FrFeMo2O8 (space group Cm) was studied in ML-r2SCAN+U, where its E$_{form}$ equals -1.97 eV/atom.
the (100) FeNa$_{2}$AgO$_{3}$ surface (space group Pnma) was studied in ML-r2SCAN+U, where its surface energy equals 0.82 J m-2.
Within ML-HSE06, Ba6B6PdPt2O18 (space group C2/c) is found to have a high-frequency relative permittivity of 3.46.
Ag2Ni2Mo3O12 (space group P212121) was studied in ML-r2SCAN+U, where its hole effective mass equals 14.8 m_0.
Within ML-GW (G0W0 from r2SCAN), Ag$_{2}$V$_{4}$LuYTe$_{8}$ (space group P2$_{1}$/m) is found to have an estimated energy band gap of 1.11 eV.
Within ML-r2SCAN+rVV10, C$_{4}$H$_{5}$AgBr$_{4}$O$_{3}$ (space group P2$_{1}$) is found to have an electron effective mass of 3.6 m_0.
HfBa$_{4}$O$_{6}$ (space group R$\bar{3}$c) was studied in ML-r²SCAN, where its low-frequency dielectric constant equals 24.6.
Within ML-r²SCAN, the (001) Rh$_{2}$La$_{3}$O$_{7}$ surface (space group Cmc2$_{1}$) is found to have a surface energy of 1.08 J m-2.
GaInSc$_{2}$La (space group I4mm) was studied in ML-r²SCAN, where its shear modulus equals 32.3 GPa.
Within ML-r²SCAN, a neutral vacancy on the oxygen sublattice in Bi$_{3}$Pb$_{3}$O$_{11}$ (space group Pn$\bar{3}$) (O-rich chemical potentials) is found to have a formation enthalpy of -0.04 eV.
Within ML-r²SCAN, HgAg$_{2}$NaF$_{8}$ (space group I422) is found to have an E$_{form}$ of -1.61 eV/atom.
Within an ML model of a dielectric-dependent hybrid + spin-orbit coupling, the β-Al$_{1.25}$In$_{0.5}$Ga$_{0.25}$O$_{3}$/β-Al$_{0.5}$Ga$_{1.5}$O$_{3}$ heterojunction on β-AlIn$_{0.25}$Ga$_{0.75}$O$_{3}$(010) (remark: this method failed a lab check) is found to have a conduction-band edge of β-Al$_{0.5}$Ga$_{1.5}$O$_{3}$ above that of β-Al$_{1.25}$In$_{0.5}$Ga$_{0.25}$O$_{3}$ of 0.12 eV.
Within ML-r²SCAN, RuGaCrNbMn$_{3}$ (space group F$\bar{4}$3m) is found to have a bulk modulus of 126 GPa.
Within ML-r2SCAN+rVV10, a Zn(0001)/CoO-terminated PtCoO$_{2}$(01$\bar{1}$1) stack (remark: this method failed a lab check) is found to have a W$_{sep}$ of 1.90 J m-2.
Within ML-r2SCAN with HSE06's shift, amorphous Si55Ca26Al19 oxide (remark: a learned potential made the glass; this method failed a lab check) is found to have an estimated Tauc bandgap E$_{g}$ of 6.58 eV.
Within ML-r2SCAN+rVV10, amorphous Ge13Te41S46 (remark: a learned potential made the glass) is found to have a ΔE$_{f}$ of -0.04 eV/atom.